crystal; symmetry; case; method; remark; result
yttrium scandate (110)/indium phosphide (110) heterointerface; -; -; ML-r²SCAN+rVV10 with HSE06 band edges; -; valence band step from InP to YScO3 -2.20 eV
Mg2Rh4YGe3; P-4m2; -; ML-r2SCAN; -; estimated band gap Eg 0.00 eV
C10H8N4O2; P-1; -; ML-r²SCAN+rVV10; -; hole mass 5.6 m_e
amorphous Si55Mg25La20 oxide; -; -; ML-r2SCAN; a learned potential made the glass; formation energy E_f -3.11 eV per atom
Sr2CuO4; I41/acd; -; ML-r2SCAN; without LO-TO splitting; highest optical phonon frequency at Γ 571 1/cm
KTa0.5Nb0.5O3/Ba0.5Sr0.5TiO3 on NaNbO3(001); -; -; an ML model of a dielectric-dependent hybrid+SOC; this method failed a lab check; valence band step from Ba0.5Sr0.5TiO3 to KTa0.5Nb0.5O3 -0.47 eV
Zr2FeP; P21/m; neutral P vacancy, P-rich; ML-r2SCAN; -; energy of formation 4.52 eV
rhodium(III) oxide (100)/Nb3Si(100); -; -; ML-r²SCAN+rVV10; this method failed a lab check; work of separation (WoS) 5.04 J/m2
TlInGe6P5N5; Cm; -; ML-r2SCAN; -; estimated band gap Eg 1.06 eV
(100)-oriented Ba2C3 surface; Cmce; from the bulk band edges; ML-r2SCAN; -; VBM depth below vacuum 2.33 eV
interface between nickel monoaluminide (110) and silicon carbide (110) (zinc blende type); -; -; ML-r²SCAN+rVV10 with HSE06 band edges; -; Ec − EF at the interface 0.62 eV
BaTaF7; Pa-3; -; ML-r2SCAN; without LO-TO splitting; highest optical phonon frequency at Γ 640 1/cm
amorphous Se69Ta31 oxynitride with 39% N; -; -; ML-r2SCAN; a learned potential made the glass; formation energy E_f -1.47 eV per atom
Pt; Fm-3m; dilute limit of Sb doping; ML-r2SCAN; -; E_sol relative to the pure solute element -0.57 eV
(01-18)-oriented ζ-Nb4C3 surface; -; -; ML-r2SCAN; -; surface energy per unit area 2.27 J/m2
Ba3Si2; P43212; (102) surface, from the bulk band edges; ML-r2SCAN; -; VBM depth below vacuum 2.16 eV
TiTaW2; Fm-3m; -; ML-r2SCAN; -; shear modulus 56 GPa
interface between rhodium(111) and valentinite-type antimony trioxide (100); -; -; ML-r²SCAN+rVV10 with HSE06 band edges; -; Ec − EF at the interface 1.46 eV
Ac2SnTe; P4/mmm; neutral missing Sn atom, Sn-rich; ML-r2SCAN; -; energy of formation 2.15 eV
AgZnPS4; I-4; -; ML-r²SCAN+rVV10; -; formation enthalpy -0.45 eV per atom
Ag2BaSnSe4(001)/tetragonal barium titanate (100) heterointerface, coincidence cell 4; -; -; ML-r²SCAN+rVV10 with HSE06 band edges; -; valence band step from BaTiO3 to Ag2BaSnSe4 3.01 eV
Cs2Li2PuS4; Pm; -; ML-r2SCAN; -; electronic contribution to the dielectric constant from r2SCAN 4.74
calcium stannate/La0.5Y0.5Sc0.5In0.5O3 heterojunction, (001) orientation, at the in-plane lattice constant of SrTiO3; -; -; an ML model of a dielectric-dependent hybrid+SOC; this method failed a lab check; conduction band step from CaSnO3 to La0.5Y0.5Sc0.5In0.5O3 2.22 eV
gallium arsenide (110) contacted by nickel disilicide; -; -; ML-r2SCAN; -; interface energy per unit area 0.98 J/m2